Calculated results with some random noise added

baddeleyite-type HfO2, strontium–barium complex (Sr_{Hf}–Ba_{Hf}) by approximate DFT-HSE06 -> binding energy (positive if they attract) (Ba_Hf(-2) + Sr_Hf(-2) → Ba_Hf–Sr_Hf(-4)) -0.22 eV